formula & space group & functional & result \\
\hline
monolayer ZrNCl on Pb(100) & - & ML-r2SCAN+rVV10 & unrelaxed work of separation W_sep 0.28 J/m2 \\
tantalum osmium boride (Ta4Os2B) & Fd-3m & ML-r2SCAN, quasi-harmonic to first order & average linear CTE at 300 K (r2SCAN) 5.4 ppm/K \\
indium carbide (InC) & P212121 & ML-r2SCAN+rVV10 & predicted band gap 0.00 eV \\
Zr2Co/ZnO(10-10) interface & - & ML-DFT-r2SCAN & interfacial energy per unit area (γ_int) -3.93 J/m2 \\